Surrogate-model predictions

## film of TiIr3(100) [Pm-3m] on Au(100) [Fm-3m]
surrogate r2SCAN+rVV10 results
work of interfacial separation: 4.14 J m⁻²

## film of ThRh3(110) [Pm-3m] on Nb3B2(111) [P4/mbm]
surrogate r2SCAN+rVV10 results
work of interfacial separation: 5.2 J m⁻²

## Cu(111) on BaO(110) (rock salt structure)
surrogate r2SCAN+rVV10 results
remark: this method failed a lab check: a work of adhesion's change between two substrates
work of separation (WoS): 1.07 J m⁻²

## film of WC(10-10) [P-6m2] on CuGaSe2(110) [I-42d]
surrogate r2SCAN+rVV10 results
remark: this method failed a lab check: work of separation
work of interfacial separation: 1.11 J m⁻²

## film of Mg2GeO4(110) [Fd-3m] on Pb2ZrTiO6(100) [I4mm] [perovskite (110)]
surrogate r2SCAN+rVV10 results
work of interfacial separation: 3.22 J m⁻²

## film of TaN(10-10) [P-62m] on NiAs(10-10) [P63/mmc]
surrogate r2SCAN+rVV10 results
work of interfacial separation: 2.4 J m⁻²

## film of Th(111) [Fm-3m] on AgScO2(11-20) [R-3m]
surrogate r2SCAN+rVV10 results
remark: this method failed a lab check: work of separation
work of interfacial separation: 3.1 J m⁻²

## film of PdCoO2(01-15) [R-3m] on TiIr3(111) [Pm-3m]
surrogate r2SCAN+rVV10 results
work of interfacial separation: 3.07 J m⁻²

## film of YZn(110) [Pm-3m] on BaTe2(112) [I4/mcm]
surrogate r2SCAN+rVV10 results
remark: this method failed a lab check: work of separation
work of interfacial separation: 1.6 J m⁻²

## film of TiAl(110) [P4/mmm] on Zr5Al3C(10-10) [P63/mcm]
surrogate r2SCAN+rVV10 results
work of interfacial separation: 3.21 J m⁻²

## F-43m GaSb(110) on Pmn21 Cu2ZnSiS4(010)
surrogate r2SCAN+rVV10 results
work of interfacial separation: 0.56 J m⁻²

## film of Bi2MgO6(110) [P42/mnm] on SnO2(110) [P42/mnm]
surrogate r2SCAN+rVV10 results
work of interfacial separation: 2.77 J m⁻²